{"compound": "Sr in Ti at 450 K", "method": "ML-r²SCAN", "free energy change per solute atom on segregation from the bulk to grain boundaries [eV]": -0.5}